Estimates, from a fitted model

For each compound: ML-estimated tensile modulus [gigapascals]; ML-estimated volume per atom [Å³]; ML-estimated Debye temperature Θ_D [K]
Mn₀.₈V₀.₂Au₂ intermetallic (Cmcm) | 101 16.4 190
potassium nickel phosphide KNiP | 50 22 270
Ba₀.₉₂Ni₄Sb₄.₇₁Sn₇.₂₉ (Im3̄) | 110 23 260
Hf₂ZrAs₄Pt₄ | 139 18.2 250
ZrHgS3 (Pnma) | 58 22 220
tantalum iron europium silicide Ta₀.₅₄Fe₀.₁₈₅Eu₀.₁₈₅Si₀.₀₉ | 148 19.2 240
aluminum manganese arsenide AlMn₃As | 147 14.4 360
lithium erbium tungsten oxide LiErW₂O₈ | 111 12.0 340
K₂Fe₆As₂O₁₃ | 91 13.3 410
NiMo intermetallic | 287 13.1 460
Yb5Si3 | 83 24 230
W₀.₁Au₀.₉Ta₂ intermetallic | 224 17.5 260
MoCoNi intermetallic | 275 12.2 460
Rh₀.₀₈Cu₀.₉₂ intermetallic (Fm3̄m) | 143 12.0 330
GdSb₂Rh (P4/nmm) | 101 23 240
lithium hydride LiH₂ | 51 8.0 720